Surrogate-model predictions

When NdCd(100) (Pm3̄m) on YbIn(111) (Pm3̄m) is calculated with ML-estimated r²SCAN+rVV10, the work of separation W_sep is 2.17 J/m^2. When P63/mmc Co(10-10) on P63/mmc Ru2B3(10-11) is calculated with ML-estimated r²SCAN+rVV10, the work of separation W_sep is 4.34 J/m^2. We ran ML-estimated r²SCAN+rVV10 on CaF₂(111) (Fm3̄m) on Cs₂HgO₂(101) (I4/mmm) and found that its work of separation W_sep is 0.18 J/m^2. We ran ML-estimated r²SCAN+rVV10 on CoGe(001) (C2/m) on HfTe₂(0001) (P3̄m1) and found that its work of separation W_sep is 1.28 J/m^2. When Pt₃Sn(111) on SrHfO₃(001) (orthorhombic perovskite type) is calculated with ML-estimated r²SCAN+rVV10 (remark: this method failed a lab check: a work of adhesion's change between two substrates), the work of separation W_sep is 1.16 J/m^2. We ran ML-estimated r²SCAN+rVV10 on ScNi₂(111) (Fd3̄m) on TiAl(110) (P4/mmm) and found that its work of separation W_sep is 4.01 J/m^2. When ZrRu(110) (Pm3̄m) on YRh₂(111) (Fd3̄m) is calculated with ML-estimated r²SCAN+rVV10, the work of separation W_sep is 3.48 J/m^2. When Pnnm Pd2B(101) on Pm-3m SrHg(110) is calculated with ML-estimated r²SCAN+rVV10, the work of separation W_sep is 2.27 J/m^2. When RuO₂(100) (P4₂/mnm) on ScB₂(0001) (P6/mmm) is calculated with ML-estimated r²SCAN+rVV10, the work of separation W_sep is 5.77 J/m^2. We ran ML-estimated r²SCAN+rVV10 on Pt(001) on VN(001) (rock salt type) (remark: this method has passed no lab check, and failed one on pairs that react) and found that its work of separation W_sep is 2.66 J/m^2. When Cmce LaOS(110) on Pnma CuSbS2(001) is calculated with ML-estimated r²SCAN+rVV10, the work of separation W_sep is 0.9 J/m^2. We ran ML-estimated r²SCAN+rVV10 on F-43m BP(100) on Pnma GeSe(100) and found that its work of separation W_sep is 1.64 J/m^2. We ran ML-estimated r²SCAN+rVV10 on Zr(0001) on BaO-terminated BaSnO₃(001) (cubic perovskite type) (remark: this method failed a lab check: a work of adhesion's change between two substrates) and found that its work of separation W_sep is 1.56 J/m^2. We ran ML-estimated r²SCAN+rVV10 on Im-3m Nb(110) on Pm-3m Fe4N(111) and found that its work of separation W_sep is 4.53 J/m^2. We ran ML-estimated r²SCAN+rVV10 on LaGa₂(0001) (P6/mmm) on Hf₂S(0001) (P6₃/mmc) and found that its work of separation W_sep is 3.19 J/m^2. When LaOBr(001) (P4/nmm) on CaZrO₃(010) (Pnma) is calculated with ML-estimated r²SCAN+rVV10, the work of separation W_sep is 0.5 J/m^2.